C14H8Ag2N8 in #2 by ML-r2SCAN+rVV10 → mean sound speed 2.0 km/s
MgGa2SiO6 in R3 by ML-PBE0 → magnetic moment per atom 0.00 μB/atom
CeCoAl4 in #10 by ML-r2SCAN meta-GGA → cohesion energy calculated with SO coupling 4.3 eV atom⁻¹
C24H20Pt2O12 in #2 by ML-r2SCAN + SOC → electronic band gap at the r2SCAN+SOC level 2.1 eV
YbMg2Cr2H12 in #1 by ML-r2SCAN shifted to the HSE06 gap → long-wavelength birefringence 0.15
Bi23MoSbP7Se24 in #8 by ML-r2SCAN+rVV10 → FM stabilisation energy against the most favourable competing order -1 meV per magnetic atom
K3AsO4 in #173 by ML-r2SCAN meta-GGA → largest shear piezoelectric modulus d 13 pC/N
TbMnCo2Rh2 in #164 by ML-r2SCAN meta-GGA (remark: 4f moments left out) → maximum local magnetic moment 3.9 Bohr magnetons
TiMnIrGe in #216 by ML-HSE06 hybrid DFT → predicted band-gap energy (incl. SOC) 1.2 eV
AcOCl (actinium oxychloride) in #129 by ML-r2SCAN meta-GGA → dE_g/dP -62 meV/GPa
melt-quenched amorphous Ta0.96W0.04O2.52 by ML-r2SCAN with HSE06's shift (remark: a learned potential made the glass; this method failed a lab check) → refractive index n at λ = 633 nm 2.10
Zn3Co2Al4O12 in #5 by ML-HSE06 hybrid DFT → refractive index anisotropy (Δn) 0.05
La2VRh3Sr4 in #115 by ML-r2SCAN meta-GGA → mean sound speed 1.7 km/s
calcium cyanamide (11-20) [R-3m]/tricalcium tungstate (001) [P21/c] heterojunction by ML-r2SCAN+rVV10 with HSE06 band edges → CBO (film − the substrate) 1.7 eV
CsSiF5 in #44 by ML-r2SCAN meta-GGA → r2SCAN band gap without spin-orbit coupling 7.9 eV
Mg2HfIn3 in Cmmm by ML-r2SCAN meta-GGA → imaginary part of the interband dielectric function at 1 eV 32